Estimated by a model fitted to DFT

* diamond-cubic Ge in Fd-3m, nearest-neighbor pair of interstitial copper and the germanium vacancy: ML-HSE06 (remark: shallow levels aren't counted) -1/-2 level below the conduction band minimum 0.36 eV
* zinc-blende ZnS, Mg_Zn-C_i pair: ML-predicted HSE06 (remark: shallow levels aren't counted) energy of the +2/+1 transition below the conduction band bottom 2.47 eV
* 4H-SiC, single Mg atom replacing Si in the first coordination shell of Si at a site normally held by C: ML-estimated HSE06 (remark: shallow levels aren't counted) 0/-1 transition level relative to the CBM (downward) 1.75 eV
* m-ZrO2, Fe atom at an interstitial site beside Ti substituting for Zr: ML-HSE06 (remark: shallow levels aren't counted) energy of the +2/+1 transition below the conduction band bottom 2.81 eV
* alpha-Al2O3 in R-3c, iron atom occupying an aluminum site paired with a vacant oxygen site: surrogate HSE06 (remark: shallow levels aren't counted) energy of the 0/-1 transition below the conduction band bottom 3.34 eV
* cubic ZnSe, first-neighbour pair formed by an empty Se lattice site and a single F atom replacing Se: ML-HSE06 (remark: shallow levels aren't counted) transition level below conduction band (+1/-1) 0.33 eV
* hexagonal La2O3 in P-3m1, C_i defect immediately neighbouring an interstitial Cr atom: estimated HSE06 (remark: shallow levels aren't counted) +6/+5 level below the conduction band minimum 3.06 eV
* cuprite Cu2O, As_Cu substitution next to a Na atom occupying a Cu site: ML-HSE06 (remark: shallow levels aren't counted) transition level below conduction band (+1/0) 0.89 eV
* alpha-quartz SiO2 in P3221, nearest-neighbour pair of a vacancy on the Si sublattice and H at an interstitial site: ML-HSE06 (remark: shallow levels aren't counted) distance of the -2/-3 level below the conduction band 2.42 eV
* HfZrO4 in Pc, first-neighbour pair formed by a single Mn atom replacing Zr and substitutional Be on the Zr site, an ordered alloy: ML-estimated HSE06 (remark: shallow levels aren't counted) depth of the -1/-2 level below the CBM 3.77 eV
* 2H-MoS2 in P63/mmc, complex of magnesium replacing a molybdenum atom and an extra, interstitial oxygen atom: surrogate HSE06 (remark: shallow levels aren't counted) transition level below conduction band (0/-1) 0.9 eV
* polar orthorhombic HfO2, Be_Hf-P_O complex: ML-predicted HSE06 (remark: shallow levels aren't counted) CBM-referenced depth of ε(-1/-3) 2.71 eV
* 2H-AlN, nearest-neighbor pair of an extra, interstitial N atom and P replacing a N atom: surrogate HSE06 (remark: shallow levels aren't counted) ε(+1/0) measured down from the conduction band edge 3.18 eV
* cubic diamond (C), nearest-neighbor pair of a H_i interstitial and a Cr atom at an interstitial site: estimated HSE06 (remark: shallow levels aren't counted) distance of the +2/+1 level below the conduction band 4.98 eV
* beta-Si3N4, Zn substituting for Si beside As at a N site: estimated HSE06 (remark: shallow levels aren't counted) energy of the 0/-1 transition below the conduction band bottom 3.73 eV
* β-Ga2O3, complex of substitutional As on the Ga sublattice and a Be atom occupying a Ga site: surrogate HSE06 (remark: shallow levels aren't counted) depth of the +1/-1 level below the CBM 0.87 eV
* wurtzite GaN, beryllium on the gallium site next to a Te_N substitution: ML-estimated HSE06 (remark: shallow levels aren't counted) energy of the +1/0 transition below the conduction band bottom 2.39 eV
* zircon-type HfSiO4, Mg on Si's site next to Na on Hf's site: surrogate HSE06 (remark: shallow levels aren't counted) transition level below conduction band (-4/-5) 4.17 eV
* tetragonal SrTiO3, substitutional zinc on the titanium sublattice beside magnesium at a titanium site: estimated HSE06 (remark: shallow levels aren't counted) distance of the -2/-4 level below the conduction band 2.41 eV
* rhombohedral LaAlO3, first-neighbour pair formed by Mg on the Al sublattice and Ti at a site normally held by Al: estimated HSE06 (remark: shallow levels aren't counted) ε(+2/+1) measured down from the conduction band edge 5.22 eV
* MgO in Fm-3m, first-neighbour pair formed by an interstitial Cu atom and the Mn interstitial: surrogate HSE06 (remark: shallow levels aren't counted) E_C − ε(+2/+1) 2.39 eV
* zinc-blende AlAs, Cu substituting for Al paired with a Si atom occupying an Al site: ML-HSE06 (remark: shallow levels aren't counted) depth of the 0/-1 level below the CBM 1.42 eV
* bulk 2H-WSe2, single W vacancy directly beside an extra F atom between lattice sites: estimated HSE06 (remark: shallow levels aren't counted) transition level below conduction band (0/-1) 1.27 eV
* fluorite CeO2, substitutional Ge on the Ce site paired with the Si-on-Ce substitution at nearest-neighbour distance: ML-predicted HSE06 (remark: shallow levels aren't counted) 0/-2 level below the conduction band minimum 0.45 eV